Surrogate-model predictions for real and hypothetical materials (not simulated directly)

ML-r2SCAN run on MgRe2O2Pt6 (C2/m) finished: enthalpy of formation = -0.56 eV/atom
ML-r2SCAN+U run on Zn3Ni4O7 (P1) finished: enthalpy of formation = -1.39 eV/atom